Neural-network predictions for known or invented materials (not first-principles results):

We ran ML-r2SCAN+rVV10 with HSE06 band edges on Au(111) on MgTiO3(10−14) (ilmenite structure) and found that its electron barrier is 1.78 eV.

When HfO2(−111) (baddeleyite type) with a Cu3Au(111) overlayer is calculated with ML-r2SCAN+rVV10 with HSE06 band edges, the electron barrier is 2.10 eV.

We ran ML-r2SCAN+rVV10 with HSE06 band edges on trigonal boria-structured B2O3(01−11) with an Ir(001) overlayer and found that its electron barrier is 4.08 eV.

We ran ML-r2SCAN+rVV10 with HSE06 band edges on orthorhombic perovskite-structured LaScO3(010) with a Fe(110) overlayer and found that its electron barrier is 2.62 eV.

When Sn(100) on CaMoO4(112) (scheelite structure) is calculated with ML-r2SCAN+rVV10 with HSE06 band edges, the electron barrier is 0.67 eV.

We ran ML-r2SCAN+rVV10 with HSE06 band edges on olivine-structured Mg2SiO4(100) with a Cu3Au(111) overlayer and found that its electron barrier is 3.68 eV.

When X2 oxyorthosilicate-structured Y2SiO5(001) with a TiAl(101) overlayer is calculated with ML-r2SCAN+rVV10 with HSE06 band edges, the electron barrier is 2.40 eV.

When C(001) (diamond type) with a Ni(001) overlayer is calculated with ML-r2SCAN+rVV10 with HSE06 band edges, the electron barrier is 4.38 eV.

When Sr-ended orthorhombic perovskite-structured SrHfO3(101) with a NiAl(110) overlayer is calculated with ML-r2SCAN+rVV10 with HSE06 band edges, the electron barrier is 1.92 eV.

When TiO2-ended cubic perovskite-structured BaTiO3(001) with a Cu(001) overlayer is calculated with ML-r2SCAN+rVV10 with HSE06 band edges, the electron barrier is -0.03 eV.

When lithium niobate-structured LiNbO3(11−20) with an Au(001) overlayer is calculated with ML-r2SCAN+rVV10 with HSE06 band edges, the electron barrier is 1.15 eV.

We ran ML-r2SCAN+rVV10 with HSE06 band edges on W(110) on LaAlO3(10−14) (rhombohedral perovskite structure) and found that its electron barrier is 1.35 eV.

We ran ML-r2SCAN+rVV10 with HSE06 band edges on Fe(110) on Si3N4(10−10) (β-silicon nitride structure) and found that its electron barrier is 3.35 eV.

When orthorhombic perovskite-structured YAlO3(100) with a Ru(0001) overlayer is calculated with ML-r2SCAN+rVV10 with HSE06 band edges, the electron barrier is 3.41 eV.

When andalusite-structured Al2SiO5(001) with a Bi(0001) overlayer is calculated with ML-r2SCAN+rVV10 with HSE06 band edges, the electron barrier is 3.47 eV.

We ran ML-r2SCAN+rVV10 with HSE06 band edges on GeO2(110) (rutile type) with a RuAl(110) overlayer and found that its electron barrier is 0.80 eV.

We ran ML-r2SCAN+rVV10 with HSE06 band edges on rock salt-structured KCl(001) with an Ir(111) overlayer and found that its electron barrier is 3.60 eV.

We ran ML-r2SCAN+rVV10 with HSE06 band edges on Cu(001) on Y2Si2O7(110) (thortveitite structure) and found that its electron barrier is 2.38 eV.

When cubic perovskite-structured KMgF3(110) with an Ag(001) overlayer is calculated with ML-r2SCAN+rVV10 with HSE06 band edges, the electron barrier is 3.33 eV.

We ran ML-r2SCAN+rVV10 with HSE06 band edges on In2O3(11−20) (corundum type) with a Pb(111) overlayer and found that its electron barrier is -0.61 eV.

We ran ML-r2SCAN+rVV10 with HSE06 band edges on calcite-structured CaCO3(10−14) with a Cu(111) overlayer and found that its electron barrier is 3.73 eV.

We ran ML-r2SCAN+rVV10 with HSE06 band edges on rhombohedral perovskite-structured LaAlO3(10−14) with a Pt(111) overlayer and found that its electron barrier is 2.38 eV.

We ran ML-r2SCAN+rVV10 with HSE06 band edges on rutile-structured SnO2(110) with an In(101) overlayer and found that its electron barrier is -0.49 eV.

When scheelite-structured HfGeO4(112) with a Rh(001) overlayer is calculated with ML-r2SCAN+rVV10 with HSE06 band edges, the electron barrier is 3.02 eV.